Estimates, from a fitted model

Columns: ML-estimated linear thermal expansion coefficient [10⁻⁶/K]; ML-estimated compression modulus [gigapascals]; ML-estimated highest phonon frequency [cm-1]; ML-estimated Hill shear modulus [GPa]; ML-estimated Debye temperature Θ_D [kelvin]
TiNiIn intermetallic (F-43m, cubic) | 12, 125, 250, 54, 330
Fe0.9934Ti0.0018Zn0.0028Se0.982Te0.02 | 16, 32.5, 281, 19.5, 210
Eu2Ge2O7 | 5.8, 123, 849, 51, 390
europium barium oxide (Eu0.89Ba0.11O) | 15, 101, 283, 52, 330
F4Ti0.8Rh0.2 | 21, 18.0, 768, 17.3, 300
Cu2P2S7 | 14, 26.7, 597, 13.6, 250
Mn2Sb0.94Bi0.06 | 29, 54, 229, 22.8, 220
Zn1.02Cu0.98 intermetallic | 20, 117, 205, 38.0, 290
NiAu2 intermetallic | 14, 174, 200, 43.2, 220
holmium rhenium aluminum carbide (HoRe2AlC) | 7.2, 192, 664, 82, 300
iron molybdenum oxide (Fe6MoO12) | 9, 174, 797, 62, 510
RbHo(WO4)2 | 10, 110, 929, 39.7, 310
Sr3MgTa2O9 | 9, 148, 851, 88, 450
holmium molybdenum boride (HoMoB4) | 7.1, 221, 836, 182, 730
Ni0.27Mg0.73O | 12, 164, 520, 115, 810
lithium silver indium sulfide (Li0.85Ag0.15InS2) | 14, 47.7, 383, 23.5, 280
Er2Hf2O7 | 8, 175, 796, 97, 460
Ca2YFeCu2S7 (Ima2) | 12, 64, 384, 28.4, 310
Zr6Na3O2 | 13, 89, 460, 44.6, 310
potassium hafnium tantalum nitride (KHf5Ta10N16) | 6.8, 298, 670, 164, 450
indium titanium sulfide (In4Ti3S12) | 14, 45.2, 398, 23.7, 270
ErTa13 intermetallic | 6.4, 186, 208, 66, 250
GdAg13 | 19, 95, 176, 28.8, 200
barium praseodymium cobalt oxide (BaPr2CoO5) | 13, 115, 692, 57, 340